## Mg4CoO5 (space group I4/mmm, No. 139)
ML-r²SCAN+U results
estimated E_g (direct): 3.47 eV